Machine-learning estimates, not calculations

* Mo₃Ga(100) [Pm3̄n] on NiSi(011) [Pnma]: ML-estimated r2SCAN+rVV10 work of separation 4.09 J/m²
* ScB₁₂(110) [Fm3̄m] on ZnS(100) [F4̄3m]: ML-estimated r2SCAN+rVV10 (remark: this method failed a lab check: work of separation) work of separation 1.71 J/m²
* SrZn₂As₂(101̄1) [P3̄m1] on AlAs(100) [F4̄3m]: ML-estimated r2SCAN+rVV10 work of separation 1.07 J/m²
* SrGa₄(112) [I4/mmm] on RuO₂(100) [P4₂/mnm]: ML-estimated r2SCAN+rVV10 work of separation 1.92 J/m²